Estimated by a model fitted to DFT

compound, functional, W_sep [J/m²]
BaF2(111) (Fm-3m)/GeSe(001) (Pnma) stack, estimated r2SCAN+rVV10, 0.2
Pm-3m TiRu(100) on Pm-3m TiIr3(100), estimated r2SCAN+rVV10, 6.1